Estimates for ideal, clean interfaces

At the estimated r2SCAN+rVV10 level, Fm-3m CsF(100) on R-3m AgScO2(01-12) shows a work of separation per unit area of 0.6 J/m2.